A machine-learned model estimated all of the following values to approximate the stated functional; they are not calculations or measurements. Some random noise has been added.

Using ML-estimated HSE06, we find that the pair stabilization energy (energy saved by combining two neutral defects into a neutral complex) for C occupying one Zn site as a nearest neighbour of one Al atom in an interstitial position in ZnS (F-43m) is about 5.1 eV.
Modelling an interface holding 1.0e15 C atoms per square centimetre between Au(001) and Pd2Si(11-21) (Fe2P structure) (remark: this method has passed no lab check, and failed one on pairs that react) with ML-estimated r2SCAN+rVV10, one finds that the interfacial work of separation is 1.49 J/m².
The entry for Ga2O3(010) (β-gallia structure) coated with Ni(001), with F impurities at 7.3e14 cm⁻² at the boundary (remark: not checked against measurements) records the ML-estimated r2SCAN relaxed work of adhesion as 0.9 J/m².
Note on C54-type TiSi2(111) coated with Al3Sc(111), with F at 12.6 atoms per nm² at the boundary (remark: this method has passed no lab check, and failed one on pairs that react): relaxed adhesion energy (work per area to split the interface, minimized over which surface keeps the impurity) with ML-estimated r2SCAN+rVV10 is about 0.7 J/m2.
The ML-estimated HSE06 number for the stepwise interstitial binding energy of one Cr atom in an interstitial position bound to a vacancy decorated with two Ga on adjacent substitutional sites in Si (remark: all defects neutral) is 2.7 eV.
For the segregation energy (minimum dopant energy over interface sites minus its energy within the semiconductor) for one Sn atom in place of a host Si atom at the interface between Pt and Si(110) (remark: an idealized interface), the ML-estimated r2SCAN value is -0.8 eV.
We consider the B interstitial immediately neighbouring one Pd atom in place of a host Ge atom in SiGe (F-43m), for which the ML-estimated HSE06 defect-pair binding energy (all species neutral, positive for attraction) is about 3.14 eV.
System: the interface between Al(111) and B-ended aluminium diboride-type VB2(0001) containing 13.0 atoms/nm² of N (remark: not checked against measurements); functional: ML-estimated r2SCAN; relaxed separation work: about 0.9 J/m².
Within the ML-estimated HSE06 approximation, the binding energy (separated minus paired, all defects neutral) for the 1NN complex of the F interstitial with Sn occupying one Ge site in germanium takes the value 0.8 eV.
We report the ML-estimated r2SCAN dopant segregation energy for an interstitial Ni atom at the plane of contact between amorphous Zr0.7La0.3O1.85 and Si(001) (remark: an idealized interface; a learned potential made the glass) as -0.12 eV.
For the attachment energy (one extra neutral interstitial joining a neutral cluster, positive if bound) for a vacancy with three Se on neighbouring lattice sites in silicon with an interstitial B atom attached, the ML-estimated HSE06 value is 1.34 eV.
Within the ML-estimated r2SCAN approximation, the solute segregation energy (energy with the dopant at its preferred interface site less that with it in the semiconductor) for an interstitial N atom at the Si(001) face beneath a layer of PtGe (remark: an idealized interface) takes the value about -2.2 eV.
If ML-estimated HSE06 is used for the Zn-on-Si substitution and one Mo atom in an interstitial position side by side in silicon, the resulting neutral binding energy (referenced to the two isolated neutral defects, positive if pairing is favoured) is about 2.30 eV.
For a single H atom replacing S as a nearest neighbour of Ag occupying one W site in WS2 (P63/mmc), ML-estimated HSE06 gives the defect binding energy (pair and separate parts all uncharged, positive means bound) as 1.9 eV.
Based on ML-estimated r2SCAN, the interface segregation energy (lowest-energy interface site minus semiconductor bulk site) for the Li interstitial at the plane of contact between Os (hcp) and Ge(110) (remark: an idealized interface) is estimated at -0.53 eV.
Question: For the first-neighbour pair formed by Mo at an interstitial site and the Ag-on-B substitution in BN (P63/mmc), what is the binding energy (neutral pair relative to its separate neutral parts, positive if bound) in ML-estimated HSE06? Answer: 6.4 eV.
